Estimates for ideal, clean interfaces

cubic LiH(100)/monoclinic Ag₂SiS₃(001) by estimated r2SCAN+rVV10 -> ideal work of separation (W_sep) 0.47 J/m2
Pm-3m VTc(100) on I-4 ZnAl2Se4(001) by estimated r2SCAN+rVV10 (remark: this method failed a lab check: work of separation) -> ideal work of separation (W_sep) 2.25 J/m2
Fm-3m ScSb(100) on P-3m1 MgAl2C2(0001) by estimated r2SCAN+rVV10 (remark: this method failed a lab check: work of separation) -> ideal work of separation (W_sep) 1.02 J/m2
trigonal Mg₃Sb₂(101̄1)/cubic KCl(100) by estimated r2SCAN+rVV10 -> ideal work of separation (W_sep) 0.4 J/m2
La(001) on an aluminium diboride-type ScB₂(101̄1) substrate by estimated r2SCAN+rVV10 (remark: this method has passed no lab check, and failed one on pairs that react) -> separation work 2.18 J/m2
cubic Li₂Te(111)/orthorhombic BaH₂(001) by estimated r2SCAN+rVV10 -> ideal work of separation (W_sep) 0.62 J/m2
cubic RbCl(100)/cubic CsF(100) by estimated r2SCAN+rVV10 -> ideal work of separation (W_sep) 0.2 J/m2
trigonal Ge₂Sb₂Te₅(0001)/cubic ZnS(110) by estimated r2SCAN+rVV10 -> ideal work of separation (W_sep) 0.27 J/m2
orthorhombic CrB₄(101)/tetragonal MnGa(001) by estimated r2SCAN+rVV10 -> ideal work of separation (W_sep) 4.04 J/m2
orthorhombic BeO₂H₂(011)/cubic Li₃Sb(111) by estimated r2SCAN+rVV10 -> ideal work of separation (W_sep) 0.55 J/m2
hexagonal Os(101̄0)/orthorhombic LaInO₃(100) by estimated r2SCAN+rVV10 (remark: this method failed a lab check: work of separation) -> ideal work of separation (W_sep) 2.51 J/m2
R-3c Zr3O(10-11) on Pnnm CrB4(100) by estimated r2SCAN+rVV10 -> ideal work of separation (W_sep) 5.71 J/m2
trigonal TiS₂(0001)/cubic PbS(100) by estimated r2SCAN+rVV10 -> ideal work of separation (W_sep) 0.47 J/m2
Fm-3m Li2O(111) on P-3m1 MgCl2(0001) by estimated r2SCAN+rVV10 -> ideal work of separation (W_sep) 0.23 J/m2
P63/mmc Nb4AlC3(0001) on Pm-3n Nb3Pt(100) by estimated r2SCAN+rVV10 -> ideal work of separation (W_sep) 4.97 J/m2
I4/mmm Pa(110) on Cmce LaOS(110) by estimated r2SCAN+rVV10 (remark: this method failed a lab check: work of separation) -> ideal work of separation (W_sep) 3.32 J/m2